PaAgSn [P-62m, hexagonal] by ML-r²SCAN => Fermi-level DOS including spin-orbit effects 0.582 per eV per atom